Machine-learning estimates, not calculations

I4/mcm Ta5Si3(211) on Pm-3m TiRe(110) by estimated r2SCAN+rVV10 → ideal work of separation 4.89 J/m2
hexagonal Ho (10-11) grown on hexagonal TaB2 (0001) by estimated r2SCAN+rVV10 → ideal work of separation 4.28 J/m2
tetragonal Ni3P (110) grown on tetragonal CdZnTe2 (100) [zincblende (110)] by estimated r2SCAN+rVV10 (remark: this method failed a lab check: work of separation) → ideal work of separation 1.01 J/m2
Al (111)/NbN (001) stack by estimated r2SCAN+rVV10 (remark: this method has passed no lab check, and failed one on pairs that react) → ideal work of separation 1.76 J/m2
hexagonal NbB2 (10-11) grown on cubic TbZn (110) by estimated r2SCAN+rVV10 → ideal work of separation 2.87 J/m2
P-6m2 WC(10-11) on P63/mmc Nb2AlC(0001) by estimated r2SCAN+rVV10 → ideal work of separation 5.51 J/m2
tetragonal Ta4N5 (001) grown on orthorhombic Ba2ZnAs2 (010) by estimated r2SCAN+rVV10 (remark: this method failed a lab check: work of separation) → ideal work of separation 1.37 J/m2
tetragonal CoPt (001) grown on orthorhombic La3TaO7 (100) by estimated r2SCAN+rVV10 (remark: this method failed a lab check: work of separation) → ideal work of separation 0.75 J/m2
rhombohedral B13C2 (01-12) grown on orthorhombic Ca3Ti2O7 (100) by estimated r2SCAN+rVV10 (remark: this method failed a lab check: work of separation) → ideal work of separation 1.89 J/m2
orthorhombic CuSe2 (010) grown on orthorhombic ZnSiN2 (010) by estimated r2SCAN+rVV10 (remark: this method failed a lab check: work of separation) → ideal work of separation 0.91 J/m2
P63/mmc Be(10-11) on R-3 CaSnO3(10-14) by estimated r2SCAN+rVV10 (remark: this method failed a lab check: work of separation) → ideal work of separation 2.03 J/m2
tetragonal NbAs (103) grown on rhombohedral SrCN2 (11-20) by estimated r2SCAN+rVV10 (remark: this method failed a lab check: work of separation) → ideal work of separation 0.77 J/m2